Surrogate-model predictions

[estimated HSE06] monoclinic HfO2, Ti-on-Hf substitution and a single Br atom replacing O side by side: energy lowering upon pairing, Br_O(+1) + Ti_Hf(-1) → Br_O–Ti_Hf(0) = 0.97 eV
[ML-estimated HSE06] α-GaN, Sn on Ga's site next to interstitial Be: binding energy of the pair in charge state +1 = 0.06 eV
[ML-predicted HSE06] 4H-SiC, complex of Sn replacing a C atom and the Si vacancy: binding energy (positive if they attract) (Fermi level at mid-gap) = 4.2 eV
[ML-estimated HSE06] α-Al2O3, complex of iron at an aluminum site and zinc in place of one aluminum atom: binding energy (positive if they attract) (Fe_Al(-2) + Zn_Al(-1) → Fe_Al–Zn_Al(-3)) = -0.78 eV